Estimated by a model fitted to DFT

| compound | system | functional | remark | ε(+1/0) above the valence band maximum [eV] |
|---|---|---|---|---|
| wurtzite BeO | complex of one Ni atom in an interstitial position and one O atom in place of a host Be atom at nearest-neighbour separation | estimated HSE06 | shallow levels aren't counted | 3.6 |